{"compound": "Si2BBi", "space_group": "I-42d", "system": "Bi migration by the interstitial mechanism, path: the easiest", "method": "ML-HSE06 on a learned potential's paths", "diffusion barrier [eV]": 0.61}
{"compound": "HgCdS2", "space_group": "P-4m2", "system": "S migration by the vacancy mechanism, charge: -2, path: the easiest", "method": "ML-HSE06 on a learned potential's paths", "diffusion barrier [eV]": 0.81}
{"compound": "Ra4Mn3O10", "space_group": "#64", "system": "vacancy-mediated O self-diffusion, ion charge: -2, path: the easiest", "method": "ML-HSE06 on a learned potential's paths", "diffusion barrier [eV]": 0.63}
{"compound": "Cd4Te3Se", "space_group": "#215", "system": "vacancy-mediated Cd self-diffusion, ion charge: 2, path: the easiest", "method": "ML-r2SCAN+rVV10 on a learned potential's paths", "diffusion barrier [eV]": 0.87}
{"compound": "Y2Ge2O7 (yttrium pyrogermanate)", "space_group": "#12", "system": "vacancy-mediated Y self-diffusion, ion charge: 3, path: the easiest", "method": "ML-r2SCAN on a learned potential's paths", "diffusion barrier [eV]": 1.56}
{"compound": "RbLaMgTe3", "space_group": "#63", "system": "vacancy-mediated Rb self-diffusion, ion charge: 2, path: the easiest", "method": "ML-r2SCAN+rVV10 on a learned potential's paths", "diffusion barrier [eV]": 0.88}
{"compound": "AlNbO4 (aluminum niobate)", "space_group": "#12", "system": "vacancy-mediated O self-diffusion, ion charge: -2, path: the easiest", "method": "ML-r2SCAN on a learned potential's paths", "diffusion barrier [eV]": 0.85}
{"compound": "α-lithium oxide", "system": "vacancy-mediated Li self-diffusion, ion charge: 1, path: the easiest", "method": "ML-r2SCAN on a learned potential's paths", "diffusion barrier [eV]": 0.36}
{"compound": "BaO (barium oxide)", "space_group": "#225", "system": "vacancy-mediated O self-diffusion, ion charge: -2, path: the easiest", "method": "ML-r2SCAN on a learned potential's paths", "diffusion barrier [eV]": 0.83}
{"compound": "CuSi2", "space_group": "#180", "system": "vacancy-mediated Si self-diffusion, path: the easiest", "method": "ML-HSE06 on a learned potential's paths", "diffusion barrier [eV]": 0.35}
{"compound": "Ra4U2Zn2S3O9", "space_group": "#225", "system": "Zn interstitial migration, ion charge: 2, path: the easiest", "method": "ML-r2SCAN on a learned potential's paths", "diffusion barrier [eV]": 0.44}
{"compound": "AuAl2 (purple plague)", "space_group": "#225", "system": "vacancy-mediated Al self-diffusion, path: the easiest", "method": "ML-r2SCAN on a learned potential's paths", "diffusion barrier [eV]": 1.17}